Compound, Space group, System, Functional, Remark, Result
CaTh₄(AsO₄)₆ (11̄1), #1, from the bulk band edges, ML-r2SCAN, -, ionization energy 7.7 eV
"SiO₂/HfO₂ (amorphous, oxide dipole layer with Ac/Ge = 50/50)", -, -, ML-r2SCAN, a learned potential made the glass; this method failed a lab check; the HfO2 is largely crystalline, threshold shift -0.41 V
YGe₂Cu₃, #65, -, ML-r2SCAN, -, formation energy -0.4 eV per atom
In₂AgSe, #141, -, ML-r²SCAN+rVV10, -, estimated band gap 0.0 eV
LaIn₃S₆, #11, -, ML-r2SCAN, -, hole mass 1.6 m_e
SrNi₄RuCl₆O₈, #163, at 300 kelvin, ML-r2SCAN, -, isotopically pure lattice thermal conductivity 2.2 W/(m K)
K0.5Ag0.5SbO3/YLuO3 on SrSnO3(001), -, -, an ML model of a dielectric-dependent hybrid + SOC, this method failed a lab check, electron barrier from the first layer into the second 3.9 eV
amorphous Hf41Zr40Nb19 oxide, -, -, ML-r²SCAN with HSE06's shift, a learned potential made the glass; this method failed a lab check, estimated Tauc gap 4.4 eV
Na0.5Ag0.5NbO3/NaTa0.25Sb0.75O3 on K0.5Ag0.5Ta0.75Sb0.25O3(001), -, -, an ML model of a dielectric-dependent hybrid + SOC, this method failed a lab check, electron barrier from the first layer into the second 0.1 eV
magnesium zirconate (MgZrO₃), #148, "(0001) surface plane, from the bulk band edges", ML-HSE06, -, ionization energy 6.8 eV
Th5GeSe4, I4/m, -, ML-r2SCAN, -, shear modulus 36 GPa
ordered Ga₀.₅Al₁.₅O₃, #148, nitrogen substitutional on oxygen, ML-HSE06, further charges may be stable, transition level above valence band (0/-1) 2.7 eV
Fr₃NpCl₆, #31, -, ML-r²SCAN+rVV10, -, hole mass 42 m_e
CaRhAl3, Pm-3n, (211) surface, ML-PBEsol, -, surface energy 1.3 J/m²
Ho₂Zr₃Ta₃Al₃Si₁₄ (011), #2, -, ML-RPBE, -, adsorption energy of N by RPBE -1.0 eV
As(0001)/1L WS₂, -, -, ML-r²SCAN+rVV10, -, unrelaxed work of separation 0.3 J/m²